Formula  Symmetry  Functional  Result
MoErF6  #225  ML-HSE06  electronic permittivity 2.05
CoAlP2O8  #5  ML-r2SCANh  electronic permittivity 2.73
Y2Bi4S9  P-3c1  ML-HSE06  electronic permittivity 8.7
YSc2Ta3O12  P-1  ML-r²SCAN  electronic permittivity by r2SCAN 4.69
Zn11Mg3O14  #143  ML-r²SCAN  electronic permittivity by r2SCAN 3.87
GaEr3S6  #58  ML-r²SCAN  electronic permittivity 7.24
ReSr2NaN4  #11  ML-r²SCAN  electronic permittivity 4.55
BaSi2-type SrGe2  -  ML-r²SCAN  electronic permittivity by r2SCAN 13.3
MgZnSi2Sb4  I-4  ML-r²SCAN  electronic permittivity 12.8
MgZn2S3  #9  ML-r2SCAN and PBEsol+U  electronic permittivity 5.08
Ba3GeS5  #215  ML-HSE06  electronic permittivity 4.68
TaGaO3  #12  ML-r²SCAN  electronic permittivity by r2SCAN 4.98
Ni3Ti2Te3O16  Cm  ML-r2SCAN+U and HSE06  electronic permittivity 4.25
Ga3BiP6O21  P21/c  ML-r²SCAN  electronic permittivity 2.91
AuInBaS3  #39  ML-r²SCAN  electronic permittivity by r2SCAN 5.71
GdHf4Zr2TaO16  P1  ML-HSE06  electronic permittivity 4.40
NiRb2Se3  #12  ML-r²SCAN  electronic permittivity 6.71
HgFr2F4  #139  ML-HSE06  electronic permittivity 2.49
NASICON-type KSn2P3O12  -  ML-HSE06  electronic permittivity 2.62
Ge2OF5  #12  ML-HSE06  electronic permittivity 2.53
ordered Hf0.5Ti0.5O2  #13  ML-r²SCAN  electronic permittivity by r2SCAN 5.45
CuSr4O5  #82  ML-HSE06  electronic permittivity 3.72
Zr3Sc2S9  #166  ML-r²SCAN  electronic permittivity by r2SCAN 7.50
MoCa3O6  #14  ML-r²SCAN  electronic permittivity by r2SCAN 4.39
OsNiHgO6  #149  ML-HSE06  electronic permittivity 9.6
MoNiMg2O6  #146  ML-HSE06, on the structure from r2SCAN+U+rVV10  electronic permittivity 4.70
Al8GaN9  #5  ML-r²SCAN  electronic permittivity 4.36
NiKO3  #186  ML-HSE06  electronic permittivity 4.50
ordered Ca0.5Sr1.5Ge  #26  ML-r²SCAN  electronic permittivity 12.9
TaLiTe3O12  #1  ML-HSE06  electronic permittivity 3.96
Bi2Mg13SnO8F24  P2/m  ML-r²SCAN  electronic permittivity by r2SCAN 2.58
W2MoSe2O4  #194  ML-HSE06  electronic permittivity 8.8